formula & space group & functional & predicted band gap [eV] \\
\hline
In$_2$MoW$_4$O$_{15}$ & Pbcn & ML-r2SCAN+U & 1.32 \\
Li$_2$VO$_3$ & C2/m & ML-r2SCAN+U+rVV10 & 1.24 \\